A fitted model's guesses for possibly hypothetical materials:

With ML-r2SCAN meta-GGA, we obtain for Cd in Co at 400 K a free energy of grain boundary segregation of -0.68 eV.
With ML-r2SCAN meta-GGA, we obtain for Sr-doped Ag at 700 K a free energy of grain boundary segregation of -0.87 eV.
With ML-r2SCAN meta-GGA, we obtain for S-doped Cu at 700 K a free energy of grain boundary segregation of -0.96 eV.
With ML-r2SCAN meta-GGA, we obtain for Sc in Pd at 600 K a free energy of grain boundary segregation of -0.07 eV.
Calculations on O-doped Ni at 500 K with ML-r2SCAN meta-GGA yield a free energy of grain boundary segregation of -1.32 eV.
Calculations on Li-doped Al at 550 K with ML-r2SCAN meta-GGA yield a free energy of grain boundary segregation of -0.22 eV.
With ML-r2SCAN meta-GGA, we obtain for Se in Rh at 600 K a free energy of grain boundary segregation of -1.11 eV.
With ML-r2SCAN meta-GGA, we obtain for Cr-doped Ag at 900 K a free energy of grain boundary segregation of -0.03 eV.
Calculations on O-doped Al at 550 K with ML-r2SCAN meta-GGA yield a free energy of grain boundary segregation of -0.33 eV.
With ML-r2SCAN meta-GGA, we obtain for Rh-doped Cu at 900 K a free energy of grain boundary segregation of -0.13 eV.
With ML-r2SCAN meta-GGA, we obtain for I in Ag at 750 K a free energy of grain boundary segregation of -0.60 eV.
Calculations on F-doped Ni at 450 K with ML-r2SCAN meta-GGA yield a free energy of grain boundary segregation of -1.48 eV.
Calculations on Tc-doped Al at 550 K with ML-r2SCAN meta-GGA yield a free energy of grain boundary segregation of -0.28 eV.
With ML-r2SCAN meta-GGA, we obtain for Br-doped Ni at 800 K a free energy of grain boundary segregation of -1.24 eV.
Calculations on Pb-doped Ag at 500 K with ML-r2SCAN meta-GGA yield a free energy of grain boundary segregation of -0.32 eV.
Calculations on H-doped Ni at 850 K with ML-r2SCAN meta-GGA yield a free energy of grain boundary segregation of -0.26 eV.
Calculations on S in Cu at 750 K with ML-r2SCAN meta-GGA yield a free energy of grain boundary segregation of -0.95 eV.
With ML-r2SCAN meta-GGA, we obtain for C-doped hcp-Co at 800 K a free energy of grain boundary segregation of -0.54 eV.
With ML-r2SCAN meta-GGA, we obtain for Na-doped Ir at 600 K a free energy of grain boundary segregation of -0.93 eV.
Calculations on Cd-doped Pd at 550 K with ML-r2SCAN meta-GGA yield a free energy of grain boundary segregation of -0.15 eV.
With ML-r2SCAN meta-GGA, we obtain for Li-doped Pt at 550 K a free energy of grain boundary segregation of 0.01 eV.
With ML-r2SCAN meta-GGA, we obtain for Ca-doped Al at 700 K a free energy of grain boundary segregation of -1.07 eV.
With ML-r2SCAN meta-GGA, we obtain for In-doped Al at 450 K a free energy of grain boundary segregation of -0.52 eV.
With ML-r2SCAN meta-GGA, we obtain for O-doped hcp-Co at 700 K a free energy of grain boundary segregation of -0.87 eV.